Task: estimate the ML-HSE06 result for Bi3SBr7 in No. 156.
Answer: estimated bandgap energy 2.92 eV